Machine-learning estimates, not calculations

| crystal | space group | system | theory | result |
|---|---|---|---|---|
| wurtzite ZnO | - | extra Mn atom between lattice sites and substitutional S on the O site side by side | ML-HSE06 | neutral binding energy 0.03 eV |
| monoclinic HfO2 | - | single Si atom replacing Hf immediately neighbouring Be occupying one Hf site | ML-HSE06 | pair binding energy at total charge 0 1.28 eV |
| 4H-SiC | - | complex of Al substituting for Si and a Na_i interstitial | estimated HSE06 | binding energy (positive if they attract) (Al_Si(-1) + Na_i(+1) → Al_Si–Na_i(0)) 0.63 eV |
| bixbyite In2O3 | - | carbon substituting for indium paired with tungsten on the indium site | ML-estimated HSE06 | pair binding energy (C_In(+1) + W_In(+3) + e⁻ → C_In–W_In(+3)) 0.56 eV |
| beta-Ga2O3 | C2/m | Zn occupying one Ga site as a nearest neighbour of the Mo_Ga substitutional defect | surrogate HSE06 | binding energy (positive if they attract) (Mo_Ga(+1) + Zn_Ga(-1) → Mo_Ga–Zn_Ga(0)) 0.51 eV |
| HfZrO4 | Pc | single Cu interstitial and one Cu atom in an interstitial position on neighbouring sites, an ordered alloy | estimated HSE06 | energy released by the reaction Cu_i(-1) + Cu_i(+1) → Cu_i–Cu_i(0) 0.77 eV |
| low quartz (SiO2) | - | interstitial beryllium beside aluminum replacing a silicon atom | estimated HSE06 | neutral-state association energy 4.41 eV |
| 2H-AlN | - | nearest-neighbour configuration of a single Fe atom replacing Al and the Na_Al substitutional defect | estimated HSE06 | binding energy of the pair in charge state +1 0.53 eV |
| β-Si3N4 | - | 1NN complex of the Na interstitial with substitutional Zr on the Si site | estimated HSE06 | neutral binding energy 1.77 eV |
| diamond cubic Si | Fd-3m | Pd substituting for Si paired with interstitial Be | ML-predicted HSE06 | binding energy of the complex formed via Pd_Si(0) + Be_i(+2) → Pd_Si–Be_i(+2) 0.7 eV |